Machine-learning estimates, not calculations

hafnon (hafnium silicate), P incorporated on the Si sublattice paired with an interstitial vanadium atom by surrogate HSE06 → binding energy (positive if bound) for Fermi energy at the conduction band edge 0.7 eV
beta-Si3N4 (P63/m), La on Si's site next to interstitial H by surrogate HSE06 → pair binding energy (La_Si(0) + H_i(+1) → La_Si–H_i(+1)) 0.87 eV
diamond cubic Si (Fd-3m), interstitial Li adjacent to an extra Co atom between lattice sites by ML-HSE06 → energy lowering upon pairing, Co_i(0) + Li_i(+1) → Co_i–Li_i(+1) 0.13 eV
cubic BN, rhenium on the boron site paired with selenium replacing a nitrogen atom by ML-estimated HSE06 → E_B (neutral) 2.61 eV
Hf0.5Zr0.5O2 in hafnia's polar orthorhombic form, with Hf and Zr in alternate (001) planes, O on Hf's site next to Si on Zr's site by ML-HSE06 → binding energy (positive if they attract) (between neutral defects) 0.93 eV
wurtzite AlN, complex of cadmium replacing an aluminum atom and lithium in place of one aluminum atom by estimated HSE06 → binding energy of the -2 complex -0.21 eV
diamond-cubic Ge (Fd-3m), nearest-neighbour configuration of one Ag atom in place of a host Ge atom and B on the Ge sublattice by ML-HSE06 → complex binding energy, Ag_Ge(0) + B_Ge(-1) + h⁺ → Ag_Ge–B_Ge(0) 0.25 eV
α-Al2O3, Sn at an Al site next to a Li_i interstitial by surrogate HSE06 → energy gain upon Sn_Al(-1) + Li_i(+1) → Sn_Al–Li_i(0) 0.88 eV
β-Ga2O3, Ge_Ga substitutional defect adjacent to Na occupying one Ga site by estimated HSE06 → complex binding energy with E_F at mid-gap 0.97 eV
rutile GeO2, complex of a Ga_Ge substitution and Nb at a Ge site by ML-predicted HSE06 → fixed-charge binding energy for Ga_Ge(-1) + Nb_Ge(+1) → Ga_Ge–Nb_Ge(0) 0.52 eV
4H-SiC (P63mc), one N atom in place of a host Si atom in the first coordination shell of one Ga atom in place of a host C atom by ML-predicted HSE06 → binding energy (attraction positive) for Ga_C(-1) + N_Si(-1) → Ga_C–N_Si(-2) 1.28 eV
zinc-blende SiGe (F-43m), hydrogen interstitial beside a chromium interstitial, an ordered alloy by surrogate HSE06 → binding energy (Fermi level at the conduction band's bottom) 0.84 eV
bixbyite In2O3, 1NN complex of substitutional K on the In site with Ge on the In sublattice by ML-predicted HSE06 → binding energy, neutral complex from neutral partners 2.69 eV
rock-salt MgO, complex of substitutional nitrogen on the oxygen sublattice and zinc in place of one magnesium atom by surrogate HSE06 → energy released by the reaction N_O(-1) + Zn_Mg(0) → N_O–Zn_Mg(-1) 0.42 eV
baddeleyite-type HfO2, 1NN complex of one Cr atom in an interstitial position with an empty O lattice site by ML-predicted HSE06 → binding energy of the complex formed via v_O(0) + Cr_i(0) → v_O–Cr_i(0) 1.4 eV
bixbyite Y2O3, F_O-Li_Y pair by estimated HSE06 → binding energy in the neutral charge state 4.76 eV
diamond, Sb_C-Cl_i pair by surrogate HSE06 → binding energy of the pair in charge state +1 0.2 eV
monoclinic ZrO2 (P2_1/c), pair made of a Si-for-O substitution and interstitial vanadium by ML-predicted HSE06 → association energy (positive = bound) for neutral pair from neutral constituents 2.62 eV
InGaZnO4 (P2/m), complex of substitutional magnesium on the zinc sublattice and sodium in place of one indium atom, an ordered alloy by ML-HSE06 → association energy for Mg_Zn(0) + Na_In(-1) → Mg_Zn–Na_In(-1) 0.02 eV
bixbyite Sc2O3, complex of a single Sc atom replacing O and Nb on the Sc sublattice at nearest-neighbour separation by ML-predicted HSE06 → binding energy (positive if they attract) (Nb_Sc(+2) + Sc_O(+3) → Nb_Sc–Sc_O(+5)) -0.76 eV
α-quartz SiO2 (P3221), substitutional Zn on the Si sublattice paired with the Si vacancy by surrogate HSE06 → binding energy associated with Zn_Si(-2) + v_Si(-4) → Zn_Si–v_Si(-6) -2.85 eV
fluorite CaF2, Cu on Ca's site next to Sn on Ca's site by ML-predicted HSE06 → complex binding energy for total charge +2 0.47 eV
zinc-blende CdTe, substitutional La on the Cd site next to the Ge-on-Cd substitution by ML-predicted HSE06 → binding energy of the neutral pair 0.25 eV
cubic BAs (F-43m), Cl on As's site next to Zr on B's site by ML-HSE06 → binding energy for Cl_As(0) + Zr_B(+1) + e⁻ → Cl_As–Zr_B(0) 1.23 eV